Surrogate-model predictions

V2GaC(10-10)/RbDyS2(10-14) interface
functional: ML-predicted r²SCAN+rVV10
remark: this method failed a lab check: work of separation
interfacial work of separation: 0.89 J/m^2

P63/mmc Mo2GaC(0001) on R-3c Ga2O3(01-12)
functional: ML-predicted r²SCAN+rVV10
remark: this method failed a lab check: work of separation
interfacial work of separation: 2.87 J/m^2

Pm-3n V3Ge(100) on P4/mmm CoPt(100)
functional: ML-predicted r²SCAN+rVV10
interfacial work of separation: 4.41 J/m^2

ZnSe2(110)/MgF2(100) interface
functional: ML-predicted r²SCAN+rVV10
interfacial work of separation: 0.28 J/m^2

I41md NbAs(001) on P63/mmc Co(0001)
functional: ML-predicted r²SCAN+rVV10
interfacial work of separation: 4.3 J/m^2

Zr(10-10)/SrH2(100) interface
functional: ML-predicted r²SCAN+rVV10
remark: this method failed a lab check: work of separation
interfacial work of separation: 1.72 J/m^2

Fm-3m Ca(100) on R-3m PdCoO2(01-15)
functional: ML-predicted r²SCAN+rVV10
interfacial work of separation: 3.05 J/m^2

Cr3Si(100)/BaF2(111) interface
functional: ML-predicted r²SCAN+rVV10
remark: this method failed a lab check: work of separation
interfacial work of separation: 0.76 J/m^2

Cr(100)/NbB(001) interface
functional: ML-predicted r²SCAN+rVV10
interfacial work of separation: 4.33 J/m^2

CuAu(101)/Ti-ended Ti2AlC(0001) stack
functional: ML-predicted r²SCAN+rVV10
remark: this method has passed no lab check, and failed one on pairs that react
interfacial work of separation: 4.03 J/m^2

Fm-3m AcH2(110) on Pm-3n Nb3Au(110)
functional: ML-predicted r²SCAN+rVV10
interfacial work of separation: 2.13 J/m^2

WC(10-10)/NbB2(10-11) interface
functional: ML-predicted r²SCAN+rVV10
interfacial work of separation: 3.66 J/m^2

Pt3Te4(0001)/XeF2(101) interface
functional: ML-predicted r²SCAN+rVV10
remark: this method failed a lab check: work of separation
interfacial work of separation: 0.21 J/m^2

Cs2TeCl6(110)/ZnGeP2(110) interface
functional: ML-predicted r²SCAN+rVV10
interfacial work of separation: 0.37 J/m^2

Au(100)/hexagonal CdS(10-10) interface
functional: ML-predicted r²SCAN+rVV10
remark: this method failed a lab check: work of separation
interfacial work of separation: 1.05 J/m^2

NbGa3(112)/TlAgTe(100) interface
functional: ML-predicted r²SCAN+rVV10
remark: this method failed a lab check: work of separation
interfacial work of separation: 0.92 J/m^2

FeSn(10-10)/Cu2O(111) interface
functional: ML-predicted r²SCAN+rVV10
remark: this method failed a lab check: work of separation
interfacial work of separation: 1.72 J/m^2

Au(100)/NbIr3(110) interface
functional: ML-predicted r²SCAN+rVV10
interfacial work of separation: 3.73 J/m^2

K(110)/HoRh(110) interface
functional: ML-predicted r²SCAN+rVV10
interfacial work of separation: 0.82 J/m^2

TiSi(001)/TiSi2(001) (Cmcm) interface
functional: ML-predicted r²SCAN+rVV10
interfacial work of separation: 2.8 J/m^2

Fm-3m ThO2(111) on Cccm SrGa2Te4(010)
functional: ML-predicted r²SCAN+rVV10
interfacial work of separation: 0.46 J/m^2

TiAl(101)/TeO2(101) stack
functional: ML-predicted r²SCAN+rVV10
remark: this method failed a lab check: a work of adhesion's change between two substrates
interfacial work of separation: 3.26 J/m^2

Nb3B4(001)/MgSiN2(010) interface
functional: ML-predicted r²SCAN+rVV10
remark: this method failed a lab check: work of separation
interfacial work of separation: 2.52 J/m^2

BaCu2Se2(101)/SrMg2Bi2(0001) interface
functional: ML-predicted r²SCAN+rVV10
interfacial work of separation: 0.8 J/m^2